ML estimates for materials that may not exist:

With ML-r²SCAN+rVV10, we obtain for P21/c MoO2(010) on F-43m AlP(110), fit 2 (remark: this method failed a lab check) a work of separation of 1.39 J/m².

Calculations on Au(001) bonded to Li₂CO₃(001) (zabuyelite structure) with ML-r²SCAN+rVV10 (remark: this method failed a lab check) yield a work of separation of 0.43 J/m².

With ML-r²SCAN+rVV10 with HSE06 band edges, we obtain for SrMg₂Bi₂(101̄1) with an Y₂SiO₅(111̄) overlayer a valence offset (film less substrate) of -4.83 eV.

With ML-r²SCAN, we obtain for Y2Au4ZnIn [P4/mmm] a bulk modulus of 101 GPa.